Properties predicted by machine learning for materials that may not exist (not calculations).

According to ML-r²SCAN+rVV10 with HSE06 band edges, Im-3m K(110) on Pm-3m BaZrO3(110) (remark: this method failed a lab check) has an electron barrier of 0.15 eV.
According to ML-r²SCAN+rVV10 with HSE06 band edges, Mn5Ge3(10-10)/SrBi2O4(100) (remark: this method failed a lab check) has an electron barrier of 0.95 eV.